Values estimated by a neural network (not calculations)

ML-r2SCAN+rVV10 run on Pd(110) contact to ML BiOCl finished: W_ad (unrelaxed) = 0.83 J/m2